{"compound": "AlSb(110) covered by LaPd5", "method": "ML-r2SCAN with HSE06 band edges", "remark": "this method failed a lab check", "n-SBH [eV]": 0.95}
{"compound": "melt-quenched amorphous germanium boron aluminum oxide (Ge0.65B0.28Al0.07O1.825)", "method": "ML-r2SCAN", "remark": "a learned potential made the glass", "ε(0)": 5.20}
{"compound": "melt-quenched amorphous Te-Se-Sb (17 at.% Se and 8 at.% Sb, balance Te)", "method": "ML-r2SCAN+rVV10", "remark": "a learned potential made the glass", "Young's modulus E [GPa]": 18.9}
{"compound": "LiB6H6", "space_group": "P-1, #2", "method": "ML-r2SCAN", "ε_∞ (r2SCAN)": 2.70}
{"compound": "amorphous SiO2/HfO2 stack with an oxide layer whose cations are 75% yttrium and 25% silver", "method": "ML-r2SCAN", "remark": "a learned potential made the glass; this method failed a lab check; the HfO2 is largely crystalline", "ΔV_T [V]": -0.705}
{"compound": "Ga4As2Te7", "space_group": "R-3m, #166", "method": "ML-r2SCAN+rVV10", "m_h* [m_e]": 0.37}
{"compound": "Ta3MoC4", "space_group": "Pm-3m", "method": "ML-r2SCAN", "K_0 [GPa]": 343}
{"compound": "CuZn(110) deposited on B-terminated ZrB2(0001) (aluminium diboride structure)", "method": "ML-r2SCAN+rVV10", "remark": "this method failed a lab check", "ideal work of separation (W_sep) [J m-2]": 3.77}